compound	symmetry	functional	remark	result
GaNi(SO4)(OLi)3	Pnma	ML-r2SCAN+U	-	hole mass 4.9 m_e
ZnSe2S5	Pbcn	ML-r2SCAN meta-GGA	-	mean linear thermal expansion at 300 K 17.0 ppm/K
trigonal Ti3NbSc2N2	P3m1	ML-r2SCAN meta-GGA	-	plasma frequency 2.66 eV
amorphous Ge20As11Te12S57	-	ML-r2SCAN+D3	a learned potential made the glass	formation energy -0.15 eV/atom